## KSeO3F in P21/c
ML-DFT-r2SCAN results
electronic dielectric constant: 2.27